formula, space group, case, theory, remark, result
β-Al0.75In0.5Ga0.75O3/β-Al0.25In0.25Ga1.5O3 heterostructure grown on β-AlGaO3(001), -, -, an ML model of a dielectric-dependent hybrid + spin-orbit coupling, this method failed a lab check, conduction-band offset (β-Al0.25In0.25Ga1.5O3 minus β-Al0.75In0.5Ga0.75O3) 0.02 eV
triclinic Sc2ZrGaN4(113) surface, P-1, -, ML-r²SCAN, -, workfunction 2.46 eV
ScCu/Ga2AsSb(001) interface, -, -, ML-r²SCAN with HSE06 band edges, this method failed a lab check, Φ_Bn -0.16 eV
R3m NiS(10-11) on P63/mmc Hf(0001), -, -, ML-r²SCAN+rVV10, this method failed a lab check, work of separation 4.10 J m⁻²
monoclinic Cu2Si2Se5, P2_1/c, As on the Se site, ML-r²SCAN+rVV10 with HSE06 band edges, further charges may be stable, acceptor level (0/−1) above E_v 0.83 eV
tetragonal ZnGeP2, I-42d, interstitial P, ML-HSE06, further charges may be stable, acceptor level (0/−1) above E_v 1.20 eV
GaSb/In0.6875Al0.3125As0.5625Sb0.4375 heterostructure grown on GaSb(110), -, -, ML-HSE06 + spin-orbit coupling, this method failed a lab check, valence-band offset (GaSb minus In0.6875Al0.3125As0.5625Sb0.4375) 0.39 eV
hexagonal Ru, P6_3/mmc, isolated Ag impurity, ML-r²SCAN, -, heat of solution ΔH_sol from the pure element 2.03 eV
Au(100)/1L-Bi2Se3, -, -, ML-r²SCAN+rVV10 with HSE06 band edges, this method failed a lab check, Φ_Bn -0.71 eV
trigonal SrCaPd2Zn2, P-3m1, -, ML-r²SCAN, -, bulk modulus K 56 GPa
amorphous Si86Al10Ta4 oxide, -, -, ML-HSE06, a learned potential made the glass, estimated electronic gap counting tail states 5.76 eV
"SiS2(010) covered by LiCoO2(10-14), coincidence cell 3", -, -, ML-r²SCAN+rVV10 with HSE06 band edges, -, valence-band offset (LiCoO2 minus SiS2) 0.95 eV
As(0001)/1L-ZrSe2, -, -, ML-r²SCAN+rVV10 with HSE06 band edges, this method failed a lab check, Φ_Bn 0.23 eV
monoclinic Cr6O13, C2/m, "neutral O vacancy, O-rich growth conditions", ML-r²SCAN, -, E_f 1.93 eV
PtIn2(110) contact to MgH2(100), -, -, ML-r²SCAN+rVV10 with HSE06 band edges, this method failed a lab check, Φ_Bn 1.74 eV
HfH2(101) contact to cubic ZnS(111)A, -, -, ML-r²SCAN+rVV10 with HSE06 band edges, this method failed a lab check, Φ_Bn 1.23 eV